YPtAl4 [Cmcm, no. 63] was studied in ML-r²SCAN, where its worst-axis ρ0λ equals 37.7 ×10⁻¹⁶ Ω m².